Surrogate-model predictions

At the ML-DFT-HSE06 level, a Cu–Mg defect pair (Cu<sub>i</sub>–Mg<sub>Si</sub>) in 4H-carborundum (remark: shallow levels aren't counted) shows a (0/1-) charge transition level above the VBM of 0.77 eV.

According to ML-predicted DFT-HSE06, a N–Ag defect pair (N<sub>i</sub>–Ag<sub>Zr</sub>) in m-zirconium(IV) oxide (remark: shallow levels aren't counted) has a (1-/2-) charge transition level above the VBM of 2.78 eV.

According to ML-predicted DFT-HSE06, an O–F defect pair (O<sub>i</sub>–F<sub>i</sub>) in θ-aluminum(III) oxide [C2/m, No. 12] (remark: shallow levels aren't counted) has a (1-/3-) charge transition level above the VBM of 3.95 eV.

At the estimated DFT-HSE06 level, In on Hf's site next to Sr on Hf's site in HfZrO4 [Pc] (an ordered alloy) (remark: shallow levels aren't counted) shows a (0/1-) charge transition level above the VBM of 0.84 eV.

At the ML-predicted DFT-HSE06 level, a Nb–Cu defect pair (Nb<sub>Si</sub>–Cu<sub>Si</sub>) in α-quartz silicon(IV) oxide (remark: shallow levels aren't counted) shows a (1-/2-) charge transition level above the VBM of 4.37 eV.

At the ML-DFT-HSE06 level, a W–W defect pair (W<sub>Hf</sub>–W<sub>Hf</sub>) in monoclinic hafnium(IV) oxide [P2<sub>1</sub>/c, No. 14] (remark: shallow levels aren't counted) shows a (3+/2+) charge transition level above the VBM of 2.56 eV.